Task: estimate the ML-r2SCAN+rVV10 result for AgTiAsS5 (P-1).
Answer: effective mass of a hole (m*h) 1.76 m_e

Task: estimate the ML-r2SCAN result for CeCaRb2S4 (P2/m, No. 10).
Answer: effective mass of a hole (m*h) 1.56 m_e

Q: What does ML-r2SCAN give for TaLaSr2N4 (Pmn2_1, No. 31)?
A: The effective mass of a hole (m*h) is 1.81 m_e.

Task: estimate the ML-r2SCAN result for Fe3As4Te2 (P2_1/c, No. 14).
Answer: effective mass of a hole (m*h) 2.07 m_e